Estimates, from a fitted model

# ML-estimated shear modulus G [gigapascals]; ML-estimated T_m [K]; ML-estimated bulk modulus B [GPa]
Ba0.92Ni4Sb8.39Sn3.61: 43.0 1100 78
N2OTi2: 90 2000 197
aluminum vanadium oxide (AlV3O9): 32.9 1200 45.1
Ta-Al-Nb compound TaAlNb: 92 2100 183
Zn0.74Fe0.18Mg0.024Ni0.056Al1.99O4: 102 2000 212
Cu2Ga0.02Ge0.98Se3: 22.8 980 51
BaZnSn2As4: 25.8 1100 48.9
SrZn(SiO3)2: 58 1600 99
Au-Ga compound Au0.95Ga0.05 (No. 225): 23.6 1100 159
Nd2Be2GeO7: 74 1900 155
NbAsFe2O8: 49.2 1400 124
magnesium iron oxide (Mg0.3Fe0.7O): 68 1800 154
Y2Co3: 27.3 1300 92
SAg3: 19.6 1000 70
Ti-Au-Sn compound Ti2.14Au2Sn0.86: 44.2 1500 136
Ge0.43Sn0.57Te: 13.6 800 33.2
Ga-Ag compound Ga0.3Ag0.7 (No. 225): 27.8 800 94
chromium copper carbide (Cr2CuC): 88 1500 183
MgAs2Cd2: 24.8 1200 56
sodium calcium zinc arsenide (Na3Ca2Zn4As5): 29.0 1300 46.4
aluminum gallium boride (Al0.8544Ga0.0356B2): 112 1700 169
sodium zinc chloride (NaZnCl3): 8.2 560 18.0
Ga-Ir-Rh compound Ga2Ir2Rh3: 86 1600 247
NbN0.0497C0.9443: 202 3600 302
titanium tin silicide (Ti2SnSi): 64 1700 119
Mn-Fe compound Mn0.2Fe0.8: 81 1600 140
cadmium nickel oxide (Cd2NiO3): 55 1600 158
BaLaIrFeO6: 56 1700 142
Zr-Ni-Sn compound Zr1.6Ni2Sn1.4: 68 1700 145
Cs0.6Rb0.4I: 6.1 840 11.8
CaZr3: 30.7 1500 60